Estimates, from a fitted model

# ML-estimated energy gap [eV]
Zn0.6Ni0.4F2 = 6.68
Cu3BiS2.7Se0.3 = 1.09
Bi2Te0.7Se2.3 = 0.27
Cd0.07Ca0.93O = 6.07
Pb2As1.31Sb0.69O5 = 2.93
Cd0.8Ba0.2In2Te4 = 1.24
CuP15 = 1.34
CdHg3S2Cl4 = 2.68
ZnNaPS4 = 3.39
ReCaH9 = 3.81
BaGa2O4 = 4.99
TlSe2 = 1.14
Zn0.01Cd0.99S = 2.45
La2.29Ca0.71Te4 = 0.98
CsLiPtS2 = 1.90
Mg3PrSb3 = 0.50
CaSeS4 = 2.35
CuFe2N2 = 0.59
EuCdGeTe4 = 1.36
CoLi2Ge3S8 = 2.36
RbGeAuS3 = 2.48
Nb2Na3PSe11 = 1.60
Cd0.93Ni0.07S = 2.34
MnSrSO = 2.37
Bi2.1Ta0.9Se2NO11 = 3.48
ZnS0.9Te0.1 = 3.17
Cd0.2Hg0.8Al4Sb4Se = 1.38
Pt2Rb4KCl13 = 2.08
WSe0.68Te1.32 = 0.92
CdHfAg2Se4 = 1.56
Bi3In2S7I = 1.56
GeH6Si0.3C0.7I3N3 = 2.50